These calculated values have been blurred a little, so none is exact.

Next is Cu replacing Ga next to Mg replacing Ga in zinc-blende gallium arsenide, where approximate hybrid DFT (HSE06) puts the E$_b$ (positive = bound) for neutral defects at about 0.3 eV.
The ideal work of separation that approximate r2SCAN+rVV10 assigns to NbP (001) on ZrMo$_2$ (100) is 4.83 J m-2.
In this work, the 3D migration energy barrier E$_m$ for Pt migration by the interstitial mechanism in ZnS (F-43m, zinc-blende, charge 0) at the approximate hybrid DFT (HSE06) level is about 1.3 eV.
Note that the approximate DFT (r2SCAN) (2-/1-) double acceptor level above the valence band for Al on Ga's site next to a vacancy of Ga in wurtzite GaN (P63mc) is 1.50 eV.
The approximate r2SCAN+rVV10 with HSE06 band edges prediction for the VBO (BaSrTi$_2$O$_6$ relative to CdZnTe$_2$) of BaSrTi$_2$O$_6$ (100) [perovskite (110)] on CdZnTe$_2$ (100) [zincblende (110)] is -2.6 eV.
Our approximate hybrid DFT (HSE06) estimate of the E$_b$ (positive = bound) for (C$_\text{O}$-Li$_\text{Ga}$)′′ from C$_\text{O}^{×}$ + Li$_\text{Ga}$′′ for C replacing O next to Li replacing Ga in beta-gallium oxide (remark: C_O–Li_Ga(-2) has rearranged away from the named sites) is -0.53 eV.
The approximate DFT (r2SCAN) data give the band offset shift (GaAs − Ge) for O in an interfacial interstitial site of the GaAs/Ge(001) heterostructure (0.78×10¹⁴ per cm²) (remark: a nearly equal site gives another shift) as about 0.0 eV.
[approximate DFT (r2SCAN)] The highest saddle-point energy for solute jumps for Mo-vacancy-assisted migration of Mo-site Ga in bcc molybdenum is 0.2 eV.
For reference, the approximate r2SCAN+rVV10 ideal work of separation for Ta (110) on ZnGeAs$_2$ (110) (remark: this method failed a lab check: work of separation) is about 3.2 J m-2.
